## monoclinic WZnO4
ML-HSE06 results
high-frequency relative permittivity: 4.52

## triclinic Hf7Ga8PbO28 (P1, No. 1)
ML-r2SCAN results
r2SCAN electronic dielectric constant: 4.25

## rhombohedral InNaScS3 (R3m, No. 160)
ML-HSEsol results
high-frequency relative permittivity: 6.05

## In2NbO5 (P1)
ML-r²SCAN and HSE06 results
high-frequency relative permittivity: 5.12